Surrogate-model predictions

{"compound": "Hf5Si3(10-10)/LaRu2(100) interface", "method": "ML-estimated r²SCAN+rVV10", "work per unit area to separate the interface into two free surfaces [J m⁻²]": 3.73}
{"compound": "P63/mmc Tb(0001) on Fm-3m NbN(100)", "method": "ML-estimated r²SCAN+rVV10", "work per unit area to separate the interface into two free surfaces [J m⁻²]": 2.91}
{"compound": "Ir(100)/Cu3TaS4(100) interface", "method": "ML-estimated r²SCAN+rVV10", "remark": "this method failed a lab check: work of separation", "work per unit area to separate the interface into two free surfaces [J m⁻²]": 1.92}
{"compound": "LaPb3(110)/TiS3(001) interface", "method": "ML-estimated r²SCAN+rVV10", "remark": "this method failed a lab check: work of separation", "work per unit area to separate the interface into two free surfaces [J m⁻²]": 1.16}